Learned estimates of DFT results for known or invented materials (not simulated directly)

an ML model of a learned potential run on melt-quenched amorphous Y₂O₃-doped SiO₂ (17 mol% Y₂O₃) finished: mass density = 3.06 g/cm³
an ML model of a learned potential run on melt-quenched amorphous Mg₀.₇₅Sr₀.₂₅OxNy (N/(N+O) = 0.35) finished: mass density = 3.45 g/cm³
an ML model of a learned potential run on melt-quenched amorphous Se₃₉Sb₃₀Si₁₇Ge₁₄ finished: mass density = 4.48 g/cm³
an ML model of a learned potential run on amorphous Al39Sc31Si22Mg8 oxide finished: mass density = 3.04 g/cm³
an ML model of a learned potential run on melt-quenched amorphous Te₇₉Ge₂₁ finished: mass density = 5.38 g/cm³
an ML model of a learned potential run on amorphous Ge27Si19Te54 finished: mass density = 4.75 g/cm³
an ML model of a learned potential run on melt-quenched amorphous Ta₂O₅/Y₂O₃-doped SiO₂ (9.1 mol% Ta₂O₅ and 5.1 mol% Y₂O₃) finished: mass density = 3.22 g/cm³
an ML model of a learned potential run on melt-quenched amorphous Se₆₉Sb₂₃Ge₈ finished: mass density = 4.80 g/cm³